Surrogate-model predictions for real and hypothetical materials (not calculations):

[ML-r2SCAN with HSE06 band edges] V3Rh/β-Ga2O3 (100) stack (remark: this method failed a lab check): E_c − E_F at the interface = 0.2 eV
[ML-r2SCAN with HSE06 band edges] ZrGa/zinc oxide (000-1) stack (remark: this method failed a lab check): E_c − E_F at the interface = 0.0 eV
[ML-r2SCAN with HSE06 band edges] scandium phosphide/InGaAs2 (001) stack (remark: this method failed a lab check): E_c − E_F at the interface = 0.0 eV
[ML-r2SCAN with HSE06 band edges] VIr3/β-Ga2O3 (-201) stack (remark: this method failed a lab check): E_c − E_F at the interface = 0.4 eV
[ML-r2SCAN with HSE06 band edges] rhenium trioxide/H-terminated diamond (111) stack (remark: this method failed a lab check): E_c − E_F at the interface = 4.8 eV
[ML-r2SCAN with HSE06 band edges] Li on 4H-SiC(0001) (remark: this method failed a lab check): E_c − E_F at the interface = 1.2 eV
[ML-r2SCAN with HSE06 band edges] dihafnium silicide/H-terminated diamond (100) stack (remark: this method failed a lab check): E_c − E_F at the interface = 4.7 eV
[ML-r2SCAN with HSE06 band edges] PtPb4/zinc oxide (0001) stack (remark: this method failed a lab check): E_c − E_F at the interface = -0.4 eV
[ML-r2SCAN with HSE06 band edges] Nb3Se4/indium arsenide (110) stack (remark: this method failed a lab check): E_c − E_F at the interface = -0.4 eV
[ML-r2SCAN with HSE06 band edges] Gd on AlN(000-1) (remark: this method failed a lab check; 4f levels left out): E_c − E_F at the interface = 2.1 eV
[ML-r2SCAN with HSE06 band edges] YNi3/silicon (100) stack, with segregated As (remark: this method failed a lab check): E_c − E_F at the interface = 0.3 eV
[ML-r2SCAN with HSE06 band edges] YPt2 on GaN(000-1) (remark: this method failed a lab check): E_c − E_F at the interface = 0.3 eV
[ML-r2SCAN with HSE06 band edges] TaMoN/aluminum nitride (0001) stack (remark: this method failed a lab check): E_c − E_F at the interface = 2.8 eV
[ML-r2SCAN with HSE06 band edges] Rh2Sn on AlN(000-1) (remark: this method failed a lab check): E_c − E_F at the interface = 3.6 eV
[ML-r2SCAN with HSE06 band edges] Nb3Pb on CdS(0001) (remark: this method failed a lab check): E_c − E_F at the interface = -0.1 eV
[ML-r2SCAN with HSE06 band edges] LaRh3/SiGe (110) stack (remark: this method failed a lab check): E_c − E_F at the interface = 0.8 eV
[ML-r2SCAN with HSE06 band edges] YNi3/aluminum arsenide (001) stack (remark: this method failed a lab check): E_c − E_F at the interface = 0.5 eV
[ML-r2SCAN with HSE06 band edges] NiZn/Cd2SeTe (001) stack (remark: this method failed a lab check): E_c − E_F at the interface = 0.0 eV
[ML-r2SCAN with HSE06 band edges] ZrRh3/boron phosphide (001) stack (remark: this method failed a lab check): E_c − E_F at the interface = 1.2 eV
[ML-r2SCAN with HSE06 band edges] Zr2Cu/AlGaN2 (10-10) stack (remark: this method failed a lab check): E_c − E_F at the interface = 1.5 eV
[ML-r2SCAN with HSE06 band edges] YNi3/3C-SiC (110) stack (remark: this method failed a lab check): E_c − E_F at the interface = 0.6 eV
[ML-r2SCAN with HSE06 band edges] ZrNi2Si2/Ga2AsP (001) stack (remark: this method failed a lab check): E_c − E_F at the interface = 1.1 eV
[ML-r2SCAN with HSE06 band edges] thallium/gallium nitride (10-10) stack (remark: this method failed a lab check): E_c − E_F at the interface = 1.1 eV
[ML-r2SCAN with HSE06 band edges] Ta3Au/cadmium selenide (10-10) stack (remark: this method failed a lab check): E_c − E_F at the interface = -0.2 eV